Learned estimates of DFT results (not first-principles results)

| formula | space group | system | functional | remark | result |
|---|---|---|---|---|---|
| AgHg2GaS4 | I-42m, No. 121 | - | ML-GW (G₀W₀@HSE06) | - | estimated band gap 1.4 eV |
| (110) Ti2SnTeSe2 surface | Imm2, No. 44 | - | ML-r2SCAN | - | adsorption energy of NH3 by r2SCAN -1.0 eV |
| Ca2Nb5Tc | Pmm2 | (011) surface | ML-r2SCAN | - | surface energy 1.2 J/m2 |
| ZnRhF5 | C2/c, No. 15 | - | ML-r2SCAN+U and HSE06 | - | static permittivity 5.9 |
| rhombohedral PdCoO2 (01-12) deposited on trigonal ZrSe2 (0001), coincidence cell 2 | - | - | ML-r2SCAN+rVV10 | this method failed a lab check | work of separation 0.6 J/m² |
| Be2ZrNbN4 | P4/mmm, No. 123 | - | ML-r2SCAN | - | shear modulus 158 GPa |
| hexagonal Sm (0001)/tetragonal SrHBr (001) Schottky contact | - | - | ML-r2SCAN+rVV10 with HSE06 band edges | this method failed a lab check; 4f levels left out | electron barrier 0.7 eV |
| MnAsS | P213, No. 198 | - | ML-r2SCAN | - | phonon-limited resistivity at 300 K 66 μΩ cm |
| Cd-doped Rh at 550 K | - | - | ML-r2SCAN | - | free energy of segregation to grain boundaries -0.6 eV |
| Zn2SnAs2S | I-4m2 | (116) surface | ML-r2SCAN | - | surface energy 0.6 J/m2 |
| amorphous Hf66Al28Na6 oxide | - | - | ML-r2SCAN with HSE06's shift | a learned potential made the glass; this method failed a lab check | estimated Tauc gap 5.6 eV |
| Ba2Sr2BeO5 | P21/m, No. 11 | - | ML-r2SCAN | - | electronic permittivity 3.7 |
| Si/In0.0625Al0.3125Ga0.625As heterojunction, strained to Si0.25Ge0.75 (001) | - | - | ML-HSE06 + spin-orbit coupling | this method failed a lab check | hole barrier from the first layer into the second 0.0 eV |
| Ra3Gd2MoO9 | P-3m1, No. 164 | - | ML-HSE06 | - | electronic permittivity 4.4 |
| 1L-HfSe2 contacted by Td-WTe2 | - | - | ML-r2SCAN+rVV10 | - | unrelaxed work of separation 0.3 J/m² |
| K4Ge3Si16B4 | P-43n, No. 218 | - | ML-r2SCAN | - | energy of formation 0.0 eV/atom |
| OsZr gate on amorphous SiO2 | - | - | ML-r2SCAN | a learned potential made the glass; this method failed a lab check | effective work function 3.6 eV |
| cubic Ir (111)/tetragonal CuAlS2 (110) Schottky contact | - | - | ML-r2SCAN+rVV10 with HSE06 band edges | this method failed a lab check | electron barrier 1.5 eV |
| GeSb2Te4 | R3m, No. 160 | Zn(i) | ML-HSE06 | further charges may be stable | transition level above valence band (+1/0) 0.3 eV |
| (121) HoIrCu surface | Imma, No. 74 | - | ML-r2SCAN | - | surface energy 1.7 J/m2 |
| Li2YScS4 | P2/m, No. 10 | neutral V(S), μ_S at the S-rich limit | ML-r2SCAN+rVV10 | - | defect formation energy 4.7 eV |
| β-AlIn0.25Ga0.75O3/β-Al1.5In0.25Ga0.25O3 heterojunction, strained to β-Ga2O3 (001) | - | - | an ML model of a dielectric-dependent hybrid + spin-orbit coupling | this method failed a lab check | electron barrier from the first layer into the second 0.3 eV |
| 1L-phosphorene contacted by MoSi2 (110) | - | - | ML-r2SCAN+rVV10 | - | unrelaxed work of separation 1.7 J/m² |
| amorphous Si92Al8 oxynitride with 20% N | - | - | ML-r2SCAN+rVV10 | a learned potential made the glass | formation energy -2.5 eV/atom |